Estimates from a network trained on simulations for known or invented materials (not calculations)

Within ML-HSE06+SOC, In0.375Al0.625Sb/In0.25Al0.75Sb on GaSb(110) (remark: this method failed a lab check) is found to have a VBM of In0.375Al0.625Sb relative to In0.25Al0.75Sb of 0.10 eV.
Within ML-r²SCAN+rVV10, 44Al2O3-30P2O5-26B2O3 glass (mol%) (remark: a learned potential made the glass) is found to have a density of 2.43 g/cm3.